Machine-learning estimates, not calculations

[ML-r²SCAN+rVV10] cubic SrS(100) on top of orthorhombic PtGeSe(100): work of separation per unit area = 0.77 J m⁻²
[ML-r²SCAN+rVV10] tetragonal MnAl(201) on top of orthorhombic Pt3Ge2(101): work of separation per unit area = 3.11 J m⁻²
[ML-r²SCAN+rVV10] Pm-3m AuZn(100) on I-43m Pd16S7(110): work of separation per unit area = 3.12 J m⁻²
[ML-r²SCAN+rVV10] Fm-3m Pd(111) on I4/mcm KInTe2(110) (remark: this method failed a lab check: work of separation): work of separation per unit area = 1.8 J m⁻²
[ML-r²SCAN+rVV10] P63/mcm Hf5Si3(0001) on Immm Sr2PdO3(001) (remark: this method failed a lab check: work of separation): work of separation per unit area = 2.07 J m⁻²
[ML-r²SCAN+rVV10] interface between Sb(0001) and KBr(110) (remark: this method failed a lab check: a work of adhesion's change between two substrates): interface separation energy = 0.23 J m⁻²
[ML-r²SCAN+rVV10] Fm-3m Al(110) on I-42d ZnSnP2(110) (remark: this method failed a lab check: work of separation): work of separation per unit area = 1.36 J m⁻²
[ML-r²SCAN+rVV10] Fddd TiSi2(010) on P42/mnm V8N(100): work of separation per unit area = 4.46 J m⁻²
[ML-r²SCAN+rVV10] orthorhombic Mg2SiO4(101) on top of cubic ZnSe(100): work of separation per unit area = 1.4 J m⁻²
[ML-r²SCAN+rVV10] monoclinic Pd7Se2(10-1) on top of cubic SrO(100) (remark: this method failed a lab check: work of separation): work of separation per unit area = 1.14 J m⁻²
[ML-r²SCAN+rVV10] R-3m PtCoO2(0001) on P3121 GaPO4(10-12) (remark: this method failed a lab check: work of separation): work of separation per unit area = 2.93 J m⁻²
[ML-r²SCAN+rVV10] tetragonal FePt(101) on top of bcc V(110): work of separation per unit area = 5.15 J m⁻²
[ML-r²SCAN+rVV10] pyrite-type RuTe2(100) on top of rhombohedral Ba2PCl(10-14): work of separation per unit area = 0.73 J m⁻²
[ML-r²SCAN+rVV10] P63/mmc BN(0001) on Fm-3m ScN(100): work of separation per unit area = 0.36 J m⁻²
[ML-r²SCAN+rVV10] orthorhombic HfSi(001) on top of trigonal Er2O2Se(0001) (remark: this method failed a lab check: work of separation): work of separation per unit area = 1.89 J m⁻²
[ML-r²SCAN+rVV10] cubic PdCu3(111) on top of hexagonal SrPd5(10-10): work of separation per unit area = 3.36 J m⁻²